Calculated results with some random noise added

{"formula": "2H-AlN", "case": "first-neighbour pair formed by Zn substituting for Al and the Li-on-Al substitution", "xc": "approximate HSE06", "pair binding energy (Li_Al(0) + Zn_Al(0) → Li_Al–Zn_Al(0)) [eV]": 0.5}
{"formula": "anatase (TiO2)", "case": "Nb on Ti's site next to Y on Ti's site", "xc": "approximate HSE06", "neutral binding energy [eV]": 2.31}
{"formula": "wurtzite BeO", "case": "+2 state of Pt in interstitial configuration", "xc": "approximate r2SCAN", "migration barrier (in all three dimensions) [eV]": 1.16}
{"formula": "4H-SiC", "case": "Al on Si's site next to C on Si's site", "xc": "approximate HSE06", "energy gain upon Al_Si(-1) + C_Si(0) → Al_Si–C_Si(-1) [eV]": -0.26}
{"formula": "zinc-blende ZnS", "case": "Zn vacancy", "xc": "approximate HSE06", "remark": "the host may rearrange around v_Zn(+1)", "+1/0 level relative to the VBM [eV]": 0.38}
{"formula": "α-Al2O3", "case": "Ge on Al's site next to Zr on Al's site", "xc": "approximate HSE06", "binding energy of the pair in charge state 0 [eV]": 1.75}
{"formula": "bixbyite Sc2O3", "case": "nearest-neighbour pair of substitutional N on the O site and F at a site normally held by O", "xc": "approximate HSE06", "complex binding energy, F_O(-1) + N_O(-1) → F_O–N_O(-2) [eV]": -0.19}
{"formula": "zinc-blende InP", "case": "Cd on the In sublattice immediately neighbouring P substituting for In", "xc": "approximate HSE06", "binding energy with pair and constituents neutral [eV]": 1.4}
{"formula": "monoclinic Ga2O3", "case": "Al_Ga-C_O pair", "xc": "approximate HSE06", "remark": "Al_Ga–C_O(+4) has rearranged away from the named sites; Al_Ga–C_O(+2) has rearranged away from the named sites; the host may rearrange around Al_Ga–C_O(+2)", "+4/+2 level, VBM-referenced [eV]": 2.34}
{"formula": "monoclinic HfO2", "sg": "P21/c", "case": "first-neighbour pair formed by Li at an interstitial site and the S_O substitutional defect", "xc": "approximate HSE06", "remark": "a level of S_O–Li_i may be missing", "(+3/+1) level measured from the valence band maximum [eV]": 1.62}
{"formula": "alpha-quartz GeO2", "sg": "P3121", "case": "Mg substituting for Ge", "xc": "approximate HSE06", "-1/-2 charge-state transition energy above the VBM [eV]": 3.03}
{"formula": "wurtzite GaN", "case": "nearest-neighbor pair of calcium in place of one gallium atom and substitutional beryllium on the gallium sublattice", "xc": "approximate HSE06", "binding energy with the Fermi level at mid-gap [eV]": -0.61}
{"formula": "hafnon, HfSiO4", "case": "La_Hf substitution paired with Ti in place of one Hf atom", "xc": "approximate HSE06", "-2/-3 ionization level above the VBM [eV]": 6.59}
{"formula": "YF3", "sg": "Pnma", "case": "N migration by the interstitial mechanism, orthorhombic, charge -3", "xc": "approximate r2SCAN", "remark": "r2SCAN's barrier changed by +0.31 eV from the smaller supercell to the larger, so it may not be converged in the cell's size", "rate-limiting migration barrier (along [0 0 1]) [eV]": 1.94}
{"formula": "BAs", "sg": "F-43m", "case": "Ta interstitial with charge 0, zinc-blende, unpaired electrons: 1", "xc": "approximate HSE06", "migration barrier (in all three dimensions) [eV]": 2.84}
{"formula": "Cu", "sg": "Fm-3m", "case": "Pt(Cu) diffusing via V(Cu), fcc", "xc": "approximate r2SCAN", "migration barrier (in all three dimensions) [eV]": 1.34}
{"formula": "c-Si", "case": "S atom occupying a Si site beside Bi in place of one Si atom", "xc": "approximate HSE06", "binding energy (attraction positive) for Bi_Si(0) + S_Si(0) → Bi_Si–S_Si(0) [eV]": 1.21}
{"formula": "α-quartz SiO2", "case": "substitutional S on the O sublattice next to an O_i interstitial", "xc": "approximate HSE06", "binding energy for S_O(+1) + O_i(0) → S_O–O_i(+1) [eV]": 3.69}
{"formula": "CoSi2", "sg": "Fm-3m", "case": "interstitial F atoms, fluorite-type", "xc": "approximate r2SCAN", "remark": "The final single points moved r2SCAN's barrier by -0.30 eV, so it depends on the k-points, or on which electronic state a run finds", "migration barrier (in all three dimensions) [eV]": 2.07}
{"formula": "HfZrO4", "sg": "Pc", "case": "1NN complex of a single H interstitial with a single Ta atom replacing Hf, an ordered alloy", "xc": "approximate HSE06", "remark": "some electrons of Ta_Hf–H_i(-3) may be the host's own; some electrons of Ta_Hf–H_i(-5) may be the host's own; Ta_Hf–H_i(-5) may not be converged", "-3/-5 level, VBM-referenced [eV]": 5.14}
{"formula": "monoclinic ZrO2", "case": "first-neighbour pair formed by Sr at a site normally held by Zr and a single Ta atom replacing Zr", "xc": "approximate HSE06", "binding energy for E_F pinned at mid-gap [eV]": 0.66}
{"formula": "zinc-blende GaAs", "case": "substitutional arsenic on the gallium sublattice next to substitutional arsenic on the gallium sublattice", "xc": "approximate HSE06", "remark": "the host may rearrange around As_Ga–As_Ga(0)", "pair binding energy at total charge 0 [eV]": 0.19}
{"formula": "sinoite (Si2N2O)", "case": "Al_Si-O_N pair", "xc": "approximate HSE06", "remark": "the host may rearrange around Al_Si–O_N(-2); some electrons of O_N(-3) may be the host's own", "binding energy (Fermi level at the conduction band's bottom) [eV]": -1.47}
{"formula": "La2O3", "sg": "P-3m1", "case": "Fe_i [+1], hexagonal, unpaired electrons: 3", "xc": "approximate HSE06", "energy barrier for diffusion (excluding formation) (within the (0 0 1) plane) [eV]": 1.35}
{"formula": "β-Si3N4", "case": "Al at a Si site paired with substitutional O on the N sublattice", "xc": "approximate HSE06", "binding energy (positive if they attract) (Fermi level at mid-gap) [eV]": 1.23}
{"formula": "zinc-blende CdTe", "case": "Ag on Cd's site next to a vacancy of Cd", "xc": "approximate HSE06", "remark": "Ag_Cd–v_Cd can rearrange into a lower defect", "transition level above valence band (-1/-2) [eV]": 0.49}
{"formula": "WSe2", "sg": "P63/mmc", "case": "interstitial P atoms, q = +1, bulk 2H", "xc": "approximate HSE06", "remark": "r2SCAN's barrier changed by +0.12 eV from the smaller supercell to the larger, so it may not be converged in the cell's size; At the lowest form or the saddle a carrier is only weakly bound, and spreads over much of the supercell", "diffusion barrier (within the (0 0 1) plane) [eV]": 1.6}
{"formula": "bulk hexagonal BN", "case": "B on N's site next to Mg on B's site", "xc": "approximate HSE06", "+1/0 level, VBM-referenced [eV]": 2.71}
{"formula": "wurtzite ZnO", "sg": "P63mc", "case": "Na-on-Zn substitution in the first coordination shell of Cl substituting for O", "xc": "approximate HSE06", "remark": "a level of Na_Zn may be missing", "fixed-charge binding energy (q = 0) [eV]": 0.69}
{"formula": "diamond", "case": "Al on C's site next to O on C's site", "xc": "approximate HSE06", "depth of the 0/-1 level below the CBM [eV]": 2.21}
{"formula": "zinc-blende GaP", "case": "Mg on Ga's site next to a vacancy of Ga", "xc": "approximate HSE06", "remark": "Mg_Ga–v_Ga(0) can rearrange into a lower defect; Mg_Ga–v_Ga(-1) can rearrange into a lower defect; Mg_Ga–v_Ga can rearrange into a lower defect", "transition level above valence band (0/-1) [eV]": 0.87}
{"formula": "zinc-blende SiGe", "case": "O_i interstitial beside B replacing a Ge atom, an ordered alloy", "xc": "approximate HSE06", "neutral-state association energy [eV]": 0.52}